Rough figures, taken from calculations and perturbed at random.

Using approximate r2SCAN, we find that the metastable charge-state transition level (+/0) referenced to the VBM for the V_Zn–Hf_In complex in IGZO (#10, ordered arrangement of the alloy atoms) (remark: the host may rearrange around Hf_In–v_Zn(+1)) is -0.64 eV.
The approximate r2SCAN functional places the metastable charge-state transition level (+/0) referenced to the VBM for the V_O–N_O complex in argutite (germania) at 2.91 eV.
This section concerns the Y_Zr–Ga_Zr complex in baddeleyite (zirconium dioxide), whose metastable charge-state transition level (-/2-) referenced to the VBM in approximate HSE06 is 1.35 eV.
Within approximate HSE06, the metastable charge-state transition level (0/-) referenced to the VBM for the V_Sr–Sc_Ti complex in tetragonal STO (#140) (remark: sensitive to the host's soft mode; the perfect host can distort, which the reference lacks; the host may rearrange around Sc_Ti–v_Sr(0)) comes to 0.5 eV.
Approximate r2SCAN | the V_Ge–Si_Ge complex in alpha-quartz germania (remark: the host may rearrange around Si_Ge–v_Ge(-2); Si_Ge–v_Ge can rearrange into a lower defect) | metastable charge-state transition level (2-/3-) referenced to the VBM | 3.57 eV
Approximate HSE06 | Ga on Zr's site next to Sr on Zr's site in monoclinic ZrO2 (P21/c) (remark: the host may rearrange around Ga_Zr–Sr_Zr(-1)) | metastable charge-state transition level (-/2-) referenced to the VBM | about 2.69 eV
What does approximate r2SCAN give for the metastable charge-state transition level (0/-) referenced to the VBM of the V_Zr–V_O complex in m-zirconium dioxide (remark: the host may rearrange around v_O–v_Zr(0))? about 0.7 eV.
Approximate r2SCAN | the Mg_Hf–Ba_Hf complex in monoclinic hafnia (#14) (remark: the host may rearrange around Ba_Hf–Mg_Hf(-2)) | metastable charge-state transition level (2-/3-) referenced to the VBM | 1.8 eV
